Q: What does ML-r2SCAN give for LaGdMg2AlIr in Cc?
A: The Debye temperature is 244 K.

Q: What does ML-r2SCAN give for Sc₅GdN₄ in C2/m?
A: The Debye temperature is 591 K.

Task: estimate the ML-r2SCAN result for Ta6Nb6ZnMo10Rh in P1.
Answer: Debye temperature 358 K

Q: What does ML-r2SCAN give for HfTa₆Pb in P-3m1?
A: The Debye temperature is 225 K.

Task: estimate the ML-r2SCAN result for NbPd₉In₂ in P4/mmm.
Answer: Debye temperature 326 K

Task: estimate the ML-r2SCAN result for ZrNiSi in Pnma.
Answer: Debye temperature 537 K

Task: estimate the ML-r2SCAN result for Ca2CoAs2 in Cmc21.
Answer: Debye temperature 333 K

Task: estimate the ML-r2SCAN result for Sr₅O₅N in C2/m.
Answer: Debye temperature 402 K